Surrogate-model predictions

{"compound": "germanium", "system": "single Li interstitial as a nearest neighbour of an extra K atom between lattice sites", "method": "ML-predicted HSE06", "binding energy (positive if they attract) (Fermi level at the conduction band's bottom) [eV]": -0.16}
{"compound": "HfZrO4", "space_group": "Pc", "system": "Ta-on-Hf substitution paired with a single Na atom replacing Zr at nearest-neighbour distance, an ordered alloy", "method": "ML-estimated HSE06", "binding energy (positive if they attract) (Na_Zr(-3) + Ta_Hf(-1) → Na_Zr–Ta_Hf(-4)) [eV]": -0.2}
{"compound": "monoclinic HfO2", "space_group": "P21/c", "system": "Al on Hf's site next to interstitial Cu", "method": "ML-predicted HSE06", "binding energy for Al_Hf(-1) + Cu_i(-1) → Al_Hf–Cu_i(-2) [eV]": 0.47}
{"compound": "zinc-blende GaAs", "system": "1NN complex of the Cd-on-Ga substitution with one Zn atom in place of a host Ga atom", "method": "estimated HSE06", "binding energy (positive if they attract) (Fermi level at the valence band's top) [eV]": -0.02}
{"compound": "rutile SnO2", "space_group": "P42/mnm", "system": "Ca_Sn substitution next to an extra, interstitial manganese atom", "method": "surrogate HSE06", "binding energy for Ca_Sn(-2) + Mn_i(+2) → Ca_Sn–Mn_i(0) [eV]": 2.52}
{"compound": "zinc-blende SiGe", "space_group": "F-43m", "system": "Sn_Si substitutional defect next to P substituting for Si, an ordered alloy", "method": "surrogate HSE06", "reaction energy gain for P_Si(+1) + Sn_Si(0) → P_Si–Sn_Si(+1) [eV]": 0.03}
{"compound": "diamond cubic Si", "space_group": "Fd-3m", "system": "Se atom occupying a Si site paired with a Na atom at an interstitial site", "method": "ML-predicted HSE06", "complex binding energy for total charge +1 [eV]": 0.48}
{"compound": "beta-Ga2O3", "system": "Al_Ga-As_O complex", "method": "ML-predicted HSE06", "binding energy (positive if they attract) (Al_Ga(0) + As_O(0) → Al_Ga–As_O(0)) [eV]": -0.16}
{"compound": "α-Al2O3", "space_group": "R-3c", "system": "Ag replacing an Al atom paired with a Li interstitial", "method": "surrogate HSE06", "fixed-charge binding energy for Ag_Al(0) + Li_i(+1) → Ag_Al–Li_i(+1) [eV]": 0.55}
{"compound": "c-In2O3", "system": "Hf_In-V_O complex", "method": "estimated HSE06", "binding energy for Hf_In(+1) + v_O(+1) + e⁻ → Hf_In–v_O(+1) [eV]": -0.56}
{"compound": "bulk hexagonal BN", "system": "C_N-Si_B pair", "method": "surrogate HSE06", "binding energy (positive if they attract) (C_N(-1) + Si_B(-1) → C_N–Si_B(-2)) [eV]": -0.38}
{"compound": "orthorhombic Si2N2O", "system": "substitutional Mo on the Si site and the Al-on-Si substitution on neighbouring sites", "method": "ML-predicted HSE06", "fixed-charge binding energy for Al_Si(-1) + Mo_Si(-1) → Al_Si–Mo_Si(-2) [eV]": -0.57}